Estimated by a model fitted to DFT

Within estimated r²SCAN+rVV10, a P4/nmm PaAs₂ (001)/P6/mmm HfB₂ (112̄0) junction is found to have a W_sep of 2.15 J/m2.